Calculated results with some random noise added

- Si2N2O in Cmc21, V_O-V_O pair: approximate HSE06 (remark: v_O–v_O(+4) may not be converged) binding energy when E_F lies at the valence band's top -2.02 eV
- hexagonal La2O3, aluminum in place of one lanthanum atom paired with substitutional germanium on the lanthanum sublattice: approximate HSE06 pair binding energy at total charge -3 0.6 eV
- o-HfO2 in Pca21, V_Hf-V_O pair: approximate HSE06 (remark: v_Hf(-4) may not be converged; v_Hf can rearrange into a lower defect) binding energy for E_F pinned at mid-gap 2.91 eV
- anatase TiO2, complex of substitutional F on the O sublattice and N in place of one O atom: approximate HSE06 (remark: F_O–N_O(+8) may not be converged; the host may rearrange around N_O(+7); N_O(+7) may not be converged) equilibrium binding energy at the host's own trapped hole's level -1.57 eV